Estimated by a model fitted to DFT

According to surrogate r²SCAN+rVV10, hexagonal Nb₂AlC(0001) deposited on trigonal CaMg₂Bi₂(0001) (remark: this method failed a lab check: work of separation) has an ideal work of separation of 2.24 J/m^2. According to surrogate r²SCAN+rVV10, orthorhombic ScAlN₂(110) [wurtzite (10-10)] deposited on rhombohedral ScAlCO(011̄2) has an ideal work of separation of 1.71 J/m^2. At the surrogate r²SCAN+rVV10 level, cubic TaC(100) deposited on hexagonal Zr(0001) shows an ideal work of separation of 3.51 J/m^2. At the surrogate r²SCAN+rVV10 level, tetragonal V₈N(110) deposited on cubic CsAu(100) (remark: this method failed a lab check: work of separation) shows an ideal work of separation of 1.76 J/m^2. At the surrogate r²SCAN+rVV10 level, Pnma BaH2(100) on P4/mmm K2PtCl4(111) shows an ideal work of separation of 0.42 J/m^2. At the surrogate r²SCAN+rVV10 level, hexagonal TaSi₂(101̄0) deposited on orthorhombic LiC(101) (remark: this method failed a lab check: work of separation) shows an ideal work of separation of 1.43 J/m^2. At the surrogate r²SCAN+rVV10 level, P63/mmc Ho(0001) on I4/mmm TiH2(101) shows an ideal work of separation of 2.42 J/m^2. According to surrogate r²SCAN+rVV10, P42/mnm CoGa3(001) on P63/mmc Be(0001) has an ideal work of separation of 2.78 J/m^2. At the surrogate r²SCAN+rVV10 level, Im-3m Li(100) on I4/mcm W2B(001) shows an ideal work of separation of 2.34 J/m^2. According to surrogate r²SCAN+rVV10, Fm-3m Ag(111) on C2/c SnNb2O6(100) (remark: this method failed a lab check: work of separation) has an ideal work of separation of 0.64 J/m^2. According to surrogate r²SCAN+rVV10, cubic Pd₃Sn(100) deposited on B1 MgO(100) (remark: this method failed a lab check: work of separation) has an ideal work of separation of 1.41 J/m^2. At the surrogate r²SCAN+rVV10 level, Tl(0001) on ZrO2(101) (tetragonal zirconia structure) (remark: this method failed a lab check: a work of adhesion's change between two substrates) shows an ideal work of separation of 0.49 J/m^2.